ML-estimated static relative permittivity (KAsH4C2O6): 3.83
Reminder to self: ML-estimated zero-frequency dielectric constant of Sm2S2O7 = 11.